Neural-network predictions for materials that may not exist.

ML-r2SCAN+rVV10 run on C2/m CoGe(100)/Pm-3m K3OI(100) (remark: this method failed a lab check) finished: work of separation = 1.47 J/m²
ML-HSE run on ScLuHSeSF [P-1] finished: estimated band gap = 2.78 eV
ML-r2SCAN+rVV10 run on Fm-3m Ag(111)/Pnma Ca2Sn(100) (remark: this method failed a lab check) finished: work of separation = 1.23 J/m²
ML-HSE run on Ca3InSb3 [Pnma], (001) surface, from the bulk band edges finished: ionization potential = 3.00 eV